compound, symmetry, theory, shear modulus [GPa]
ordered Sr0.05Ca0.95, P4/mmm, ML-r2SCAN, 8
ZnP2Cl, P21/c, ML-r2SCAN, 14
Zn2CdCaS4, I-42m, ML-r2SCAN, 15
OsAs, P213, ML-r2SCAN+rVV10, 80
Ca2Cr3O8, P-1, ML-r2SCAN+U, 60
Mo2NbC2, R-3m, ML-r2SCAN, 119
InPd12Cr3, P4/mmm, ML-r2SCAN, 56
ordered LuI2.5Cl0.5, P4/mbm, ML-r2SCAN, 6